Predictions of a model fitted to DFT for materials that may not exist.

ML-r2SCAN meta-GGA run on (201) lutetium molybdate surface in P-42_1m, no. 113 finished: ionization energy = 7.62 eV
ML-r2SCAN meta-GGA run on (001) rubidium tetraselenotungstate surface in I4/mmm, no. 139 finished: ionization energy = 4.56 eV